# Surrogate-model predictions for materials that may not exist

ML-r2SCAN+rVV10 predicts that TiO2 (112) [I41/amd] deposited on orthorhombic ZnSiN2 (010) (remark: this method failed a lab check) has an ideal work of separation of 2.40 J m⁻².